According to ML-HSE06, Ba₆La₄MoWO₁₈ (space group P2₁, #4) has an ε∞ of 4.03.
According to ML-r²SCAN+U, PbV6O11 (space group C2/m) has a heat of formation of -2.37 eV atom⁻¹.